| crystal | symmetry | theory | electron polaron mass [m_e] |
|---|---|---|---|
| Ba3Al2P4 | C2/c | ML-r²SCAN | 1.1 |
| SiSe | No. 36 | ML-r2SCAN+rVV10 and r2SCAN | 0.35 |
| Sr3Sb2Te2O4 | No. 166 | ML-r2SCAN+rVV10 and r2SCAN | 0.5 |
| Pb3B4 | No. 135 | ML-r²SCAN | 0.38 |
| Pr4SO3F4 | No. 1 | ML-r²SCAN | 3.3 |
| Li2AlH5 | No. 63 | ML-r²SCAN | 0.7 |
| Zn(NCs3)CO3 | No. 33 | ML-r2SCAN+rVV10 and r2SCAN | 1.0 |
| Na4Ca3Ga2GeO10 | No. 2 | ML-r²SCAN | 0.7 |
| Li4Sc3Si3O12Br | No. 218 | ML-r²SCAN | 4 |
| In5SnAuSe2S8 | No. 1 | ML-r²SCAN | 0.25 |
| PbSe3 | P21/m | ML-r2SCAN+rVV10 and r2SCAN | 0.23 |
| YCuTeS | No. 156 | ML-r2SCAN+rVV10 and r2SCAN | 0.8 |
| Ga14CuAgTe12Se4 | C2 | ML-r2SCAN+rVV10 and r2SCAN | 0.15 |
| NiGe4O9 | P321 | ML-r²SCAN | 0.4 |
| AsON | P21/c | ML-r²SCAN | 0.9 |
| Zn2CO4 | R-3 | ML-r²SCAN | 0.8 |